amorphous Cu74Co26 oxynitride with 20% N
functional: ML-r2SCAN with HSE06's shift
remark: a learned potential made the glass; this method failed a lab check
predicted Tauc gap: 2.88 eV

a-Na-Al-Zr-O (cation ratio Na:Al:Zr = 68:24:8)
functional: ML-r2SCAN with HSE06's shift
remark: a learned potential made the glass; this method failed a lab check
predicted Tauc gap: 4.22 eV

amorphous Ti50Zr39Ba11 oxide
functional: ML-r2SCAN with HSE06's shift
remark: a learned potential made the glass; this method failed a lab check
predicted Tauc gap: 4.32 eV

amorphous Ti49Zr30Al21 oxide
functional: ML-r2SCAN with HSE06's shift
remark: a learned potential made the glass; this method failed a lab check
predicted Tauc gap: 4.23 eV

amorphous Ge23In9Se68
functional: ML-r2SCAN with HSE06's shift
remark: a learned potential made the glass; this method failed a lab check
predicted Tauc gap: 1.62 eV

amorphous Ta50Al26Lu24 oxide
functional: ML-r2SCAN with HSE06's shift
remark: a learned potential made the glass; this method failed a lab check
predicted Tauc gap: 4.91 eV

amorphous germanium-tellurium-sulfur (37 at.% Ge, 50 at.% Te and 13 at.% S)
functional: ML-r2SCAN with HSE06's shift
remark: a learned potential made the glass; this method failed a lab check
predicted Tauc gap: 0.54 eV

a-Si₂₉.₇Ba₉.₅Al₃.₉O₂₁N₃₅.₈
functional: ML-r2SCAN with HSE06's shift
remark: a learned potential made the glass; this method failed a lab check
predicted Tauc gap: 4.33 eV

amorphous Hf50Zn25Al25 oxide
functional: ML-r2SCAN with HSE06's shift
remark: a learned potential made the glass; this method failed a lab check
predicted Tauc gap: 5.12 eV

amorphous Fe41Al31Zr28 oxide
functional: ML-r2SCAN with HSE06's shift
remark: a learned potential made the glass; this method failed a lab check
predicted Tauc gap: 4.30 eV

a-Ge₃Sb₂Se₅
functional: ML-r2SCAN with HSE06's shift
remark: a learned potential made the glass; this method failed a lab check
predicted Tauc gap: 0.88 eV

a-(Si₀.₅₆Ti₀.₄₄)O₂
functional: ML-r2SCAN with HSE06's shift
remark: a learned potential made the glass; this method failed a lab check
predicted Tauc gap: 4.60 eV

amorphous Mo49Hf31Al20 oxide
functional: ML-r2SCAN with HSE06's shift
remark: a learned potential made the glass; this method failed a lab check
predicted Tauc gap: 4.07 eV

amorphous indium-silver-selenium (27 at.% In, 23 at.% Ag and 50 at.% Se)
functional: ML-r2SCAN with HSE06's shift
remark: a learned potential made the glass; this method failed a lab check
predicted Tauc gap: 1.01 eV

a-Zr₃₃.₂Mg₈.₈O₂₃.₂N₃₄.₈
functional: ML-r2SCAN with HSE06's shift
remark: a learned potential made the glass; this method failed a lab check
predicted Tauc gap: 2.91 eV

amorphous Al89Si11 oxynitride with 25% N
functional: ML-r2SCAN with HSE06's shift
remark: a learned potential made the glass; this method failed a lab check
predicted Tauc gap: 4.89 eV

amorphous germanium-antimony-selenium (13 at.% Ge, 24 at.% Sb and 63 at.% Se)
functional: ML-r2SCAN with HSE06's shift
remark: a learned potential made the glass; this method failed a lab check
predicted Tauc gap: 1.61 eV

amorphous B-doped Ta₂O₅ (22 cation % B)
functional: ML-r2SCAN with HSE06's shift
remark: a learned potential made the glass; this method failed a lab check
predicted Tauc gap: 4.75 eV

a-Si₂₈.₇Al₁₀.₆O₃₅.₂N₂₅.₅
functional: ML-r2SCAN with HSE06's shift
remark: a learned potential made the glass; this method failed a lab check
predicted Tauc gap: 5.34 eV

amorphous indium-tellurium (19 at.% In and 81 at.% Te)
functional: ML-r2SCAN with HSE06's shift
remark: a learned potential made the glass; this method failed a lab check
predicted Tauc gap: 0.70 eV

a-Te-W-Ti-O (cation ratio Te:W:Ti = 62:29:9)
functional: ML-r2SCAN with HSE06's shift
remark: a learned potential made the glass; this method failed a lab check
predicted Tauc gap: 3.58 eV

amorphous Bi33Ga31W24Fe12 oxide
functional: ML-r2SCAN with HSE06's shift
remark: a learned potential made the glass; this method failed a lab check
predicted Tauc gap: 3.78 eV

a-B₁₇.₈La₁₄.₃Zr₁₁.₃O₂₈.₃N₂₈.₃
functional: ML-r2SCAN with HSE06's shift
remark: a learned potential made the glass; this method failed a lab check
predicted Tauc gap: 3.44 eV

a-Mg-Si-O (cation ratio Mg:Si = 58:42)
functional: ML-r2SCAN with HSE06's shift
remark: a learned potential made the glass; this method failed a lab check
predicted Tauc gap: 5.62 eV

amorphous germanium-phosphorus-sulfur (27 at.% Ge, 9 at.% P and 64 at.% S)
functional: ML-r2SCAN with HSE06's shift
remark: a learned potential made the glass; this method failed a lab check
predicted Tauc gap: 2.32 eV

amorphous Al/Ge-doped SnO₂ (15 cation % Al and 5 cation % Ge)
functional: ML-r2SCAN with HSE06's shift
remark: a learned potential made the glass; this method failed a lab check
predicted Tauc gap: 2.44 eV

a-Al-Ta-Ti-O (cation ratio Al:Ta:Ti = 54:39:7)
functional: ML-r2SCAN with HSE06's shift
remark: a learned potential made the glass; this method failed a lab check
predicted Tauc gap: 4.58 eV

a-(Ti₀.₆₃Zr₀.₃₇)O₂
functional: ML-r2SCAN with HSE06's shift
remark: a learned potential made the glass; this method failed a lab check
predicted Tauc gap: 4.14 eV

a-Bi₂₄.₂La₁₈.₃O₄₄.₈N₁₂.₆
functional: ML-r2SCAN with HSE06's shift
remark: a learned potential made the glass; this method failed a lab check
predicted Tauc gap: 2.71 eV

amorphous Lu/Zr-doped HfO₂ (18 cation % Lu and 6 cation % Zr)
functional: ML-r2SCAN with HSE06's shift
remark: a learned potential made the glass; this method failed a lab check
predicted Tauc gap: 5.43 eV

amorphous Ta80Si15Mg5 oxide
functional: ML-r2SCAN with HSE06's shift
remark: a learned potential made the glass; this method failed a lab check
predicted Tauc gap: 4.77 eV

amorphous tellurium-selenium (69 at.% Te and 31 at.% Se)
functional: ML-r2SCAN with HSE06's shift
remark: a learned potential made the glass; this method failed a lab check
predicted Tauc gap: 0.57 eV